Approximate values: calculated results with some random noise added.

Note that the approximate HSE06 binding energy of the complex (Fermi energy at the conduction band edge, energy cost of separating the pair) for C replacing P complexed with Mg replacing In in zinc-blende InP (F4̄3m) is -0.10 eV.
If approximate r²SCAN (VASP, relaxed) is used for Sb substituting for Si in plane 4 (site 3, 4 Si neighbors) at the a-Ni₀.₅₀Si₀.₅₀/Si interface, sample 4, the resulting segregation energy with respect to a bulk site is -0.75 eV.
In the approximate r²SCAN description of the interface of Al0.25Ga0.75N on GaN(0001), the ΔEc (Al₀.₂₅Ga₀.₇₅N relative to GaN) is about 0.25 eV.
At the approximate r²SCAN+rVV10 with HSE06 band edges level, the ΔEv (SiC relative to SiO₂) for 4H SiC(112̄0)/P3₂21 SiO₂(101̄0) is about 3.0 eV.
For a system consisting of Mg incorporated on Al or In sites at the In₀.₅Al₀.₅As/InP(001) heterojunction interface (impurity sheet density 0.72×10¹⁴ cm⁻²), the approximate r²SCAN dopant energy at the interface relative to that in bulk InP is -0.06 eV.
For the energy change on moving the impurity from the main interface site to a substitutional site in the first silicon atomic layer of S incorporated on Ge or Si sites at the boundary between the Si₀.₅Ge₀.₅ layer and the underlying Si(110) (impurity sheet density 1.19×10¹⁴ cm⁻²) (remark: the alloy is an ordered stand-in), approximate r²SCAN yields about 0.12 eV.
For B on C's site next to Ga on Si's site in 4H-SiC (P63mc), the binding energy of the complex (B(C)[0] + Ga(Si)[1-] -> (B(C)-Ga(Si))[1-], energy cost of separating the pair) expected from approximate r²SCAN is about 0.2 eV.
When Si on Hf's site next to Ta on Hf's site in HfZrO4 (Pc, an ordered alloy) is treated with approximate HSE06, the E(2+/1+) - E_VBM is about 1.15 eV.
